Neural-network predictions for possibly hypothetical materials (not simulated directly).

ML-r²SCAN run on NbO2F (R-3m) finished: elastic shear modulus = 34.6 GPa
ML-PBEsol run on tetragonal Ir3CoCr4 (I4/mmm) finished: elastic shear modulus = 160 GPa
ML-r²SCAN run on orthorhombic Rh3Ru5 (Pmm2) finished: elastic shear modulus = 177 GPa
ML-r²SCAN run on orthorhombic ZnSc2Si3 (Imm2) finished: elastic shear modulus = 60 GPa
ML-r²SCAN run on orthorhombic AuPt17Ru3Hf3 (Pmmn) finished: elastic shear modulus = 92 GPa
ML-r²SCAN run on triclinic ZnAlCaLi2KO6 (P-1) finished: elastic shear modulus = 34.0 GPa
ML-r2SCAN+rVV10 run on Au(AsF6)F (Imma) finished: elastic shear modulus = 7.7 GPa
ML-r²SCAN run on CaPaV2O8 (I-4m2) finished: elastic shear modulus = 47.5 GPa
ML-r²SCAN run on orthorhombic Al6Sc6Ca (Immm) finished: elastic shear modulus = 47.7 GPa
ML-r²SCAN run on monoclinic VIr2Co8 (C2/m) finished: elastic shear modulus = 100 GPa
ML-r²SCAN run on ScNi2 (P63/mmc) finished: elastic shear modulus = 63 GPa
ML-r²SCAN run on hexagonal La6Ca2Si3 (P-62m) finished: elastic shear modulus = 21.3 GPa